Estimates, from a fitted model

# ML-estimated thermal conductivity [W m⁻¹ K⁻¹]; ML-estimated polycrystalline shear modulus [GPa]; ML-estimated enthalpy of formation [eV/atom]; ML-estimated volume modulus [GPa]; ML-estimated fusion temperature [K]
Sm₀.₁Yb₀.₉VO₄ 3.93, 55, -3.15, 139, 2043
Cs1 F5 Pb2 0.61, 13.7, -2.47, 25.3, 908
LaAgSn2O6 2.60, 69, -2.17, 157, 1694
Tl₃VO₄ (thallium(I) orthovanadate) 0.96, 10.3, -1.55, 28.1, 931
Cd0.88Zn0.12Te 2.47, 14.9, -0.52, 42.1, 1282
Fe2 Mn2 Ru3 (Pbam) 16.2, 102, -0.04, 195, 1650
Fe1 H1 S6 Sn2 1.49, 16.4, -0.47, 29.1, 898
Fe1 Sb1 Te1 4.84, 74, -0.17, 86, 1251
SmCo10Ir2 14.9, 74, -0.10, 169, 1633
Fe5 Lu3 O12 5.8, 74, -2.56, 163, 1914
BeB1.98Cr0.02O4 23.1, 118, -2.84, 193, 1577
AlCoRu2 31.9, 99, -0.31, 235, 1877
AlFeSn2O7 8.1, 99, -2.21, 216, 1731
LaSe0.13S1.87 1.29, 35.5, -2.12, 71, 1755
Cd1 K1 P1 3.48, 21.9, -0.48, 35.2, 1133
Ca0.76Cd0.24O 7.0, 71, -2.83, 120, 2379
As4 Cr2 S13 2.56, 13.6, -0.30, 18.0, 746
Fe1 Pt1 Se4 Tl1 1.34, 16.3, -0.36, 33.6, 982
C3 K2 O6 Re3 S4 Tl3 (P2₁/c) 1.20, 11.8, -1.00, 23.1, 865
Mo₀.₁₆P₀.₈₄S₂ 3.74, 9.5, -0.36, 13.8, 719
Ir₂W₀.₃Nb₂.₇ 10.0, 103, -0.40, 276, 2280
In4 P4 S1 Zn1 8.2, 32.3, -0.46, 68, 1364
Zn₀.₄₁Ni₀.₅₉Te 10.0, 22.0, -0.34, 50, 1104
N2 S1 (Fm-3m) 7.4, 6.1, 0.70, 9.1, 293